{"formula": "NiSi2(110)/TiS3 monolayer junction", "xc": "ML-r²SCAN+rVV10 with HSE06 band edges", "remark": "this method failed a lab check", "n-type Schottky barrier [eV]": 0.23}
{"formula": "CoSi2(110)/MoSe2 monolayer junction", "xc": "ML-r²SCAN+rVV10 with HSE06 band edges", "remark": "this method failed a lab check", "n-type Schottky barrier [eV]": 0.68}
{"formula": "monolayer GaS on Zn(10-10)", "xc": "ML-r²SCAN+rVV10 with HSE06 band edges", "remark": "this method failed a lab check", "n-type Schottky barrier [eV]": 0.74}
{"formula": "Ir(111)/SnO monolayer junction", "xc": "ML-r²SCAN+rVV10 with HSE06 band edges", "remark": "this method failed a lab check", "n-type Schottky barrier [eV]": 1.73}
{"formula": "1T-TaSe2/GaTe monolayer junction", "xc": "ML-r²SCAN+rVV10 with HSE06 band edges", "remark": "this method failed a lab check", "n-type Schottky barrier [eV]": 1.27}
{"formula": "RuO2(110)/α-In2Se3 monolayer (tetrahedral In down) junction", "xc": "ML-r²SCAN+rVV10 with HSE06 band edges", "remark": "this method failed a lab check", "n-type Schottky barrier [eV]": 0.96}
{"formula": "Rh(111)/phosphorene monolayer junction", "xc": "ML-r²SCAN+rVV10 with HSE06 band edges", "remark": "this method failed a lab check", "n-type Schottky barrier [eV]": 0.48}
{"formula": "Ag(110)/GaSe monolayer junction", "xc": "ML-r²SCAN+rVV10 with HSE06 band edges", "remark": "this method failed a lab check", "n-type Schottky barrier [eV]": 0.53}
{"formula": "monolayer TiS3 on Os(10-10)", "xc": "ML-r²SCAN+rVV10 with HSE06 band edges", "remark": "this method failed a lab check", "n-type Schottky barrier [eV]": 0.08}
{"formula": "VTe2/PtSe2 monolayer junction", "xc": "ML-r²SCAN+rVV10 with HSE06 band edges", "remark": "this method failed a lab check", "n-type Schottky barrier [eV]": 0.81}
{"formula": "Au(100)/Bi2Te3 monolayer junction", "xc": "ML-r²SCAN+rVV10 with HSE06 band edges", "remark": "this method failed a lab check", "n-type Schottky barrier [eV]": -0.60}
{"formula": "TiC(100)/SnSe2 monolayer junction", "xc": "ML-r²SCAN+rVV10 with HSE06 band edges", "remark": "this method failed a lab check", "n-type Schottky barrier [eV]": 0.08}